Compound; Theory; Remark; Young modulus [GPa]
amorphous Zr0.71Y0.16Al0.13O0.38N0.98; ML-r2SCAN+rVV10; a learned potential made the glass; 145